Surrogate-model predictions

At the ML-HSE06 level, Sn at an Al site paired with an O interstitial in α-Al2O3 shows a binding energy for Sn_Al(+1) + O_i(+1) → Sn_Al–O_i(+2) of -0.35 eV.

At the ML-estimated HSE06 level, the Lu_Hf-V_O complex in HfO2 [Pca21] shows a binding energy with pair and constituents neutral of 3.82 eV.